Surrogate-model predictions for possibly hypothetical materials (not simulated directly)

Formula & Functional & Remark & Hole barrier from the first layer into the second [eV] \\
\hline
In0.4375Ga0.5625As0.5625P0.4375–Al0.0625Ga0.9375As heterointerface on InP(001) & ML-HSE06 + SOC & this method failed a lab check & -0.21 \\
In0.375Al0.625As0.6875Sb0.3125–In0.5Al0.125Ga0.375As0.8125Sb0.1875 heterointerface on In0.875Al0.125As(001) & ML-HSE06 + SOC & this method failed a lab check & -0.12 \\
Hg0.4375Zn0.5625S0.875Te0.125–Cd0.0625Mg0.9375S0.9375Te0.0625 heterointerface on GaAs(001) & ML-HSE06 + SOC & this method failed a lab check & 0.78 \\
InAs0.125P0.875–In0.5625Ga0.4375P heterointerface on GaAs(001) & ML-HSE06 + SOC & this method failed a lab check & 0.26 \\
Al0.8125Ga0.1875As0.0625Sb0.9375–CdSe heterointerface on CdS0.125Se0.875(001) & ML-HSE06 + SOC & this method failed a lab check & 1.20 \\
ZnSe–GaAs0.25P0.75 heterointerface on Al0.8125Ga0.1875P(001) & ML-HSE06 + SOC & this method failed a lab check & -0.43 \\
Al0.1875Ga0.8125N/In0.1875Al0.25Ga0.5625N on Al0.1875Ga0.8125N(0001) & ML-HSE06 + SOC & this method failed a lab check & -0.19 \\
Al0.25Ga0.75As0.6875P0.3125–AlAs heterointerface on ZnS0.5Se0.5(001) & ML-HSE06 + SOC & this method failed a lab check & 0.26 \\